crystal, method, remark, estimated band gap Eg including band-tail states [eV]
amorphous Ge0.64Sc0.36O0.91N0.607, ML-HSE06, a learned potential made the glass, 3.71
amorphous Si0.59Sr0.41O1.196N0.263, ML-HSE06, a learned potential made the glass, 4.34
amorphous (Al2O3)0.52(Ta2O5)0.29(Sc2O3)0.19, ML-r²SCAN, a learned potential made the glass, 3.93
amorphous Si0.93Y0.07O1.631N0.222, ML-HSE06, a learned potential made the glass, 5.02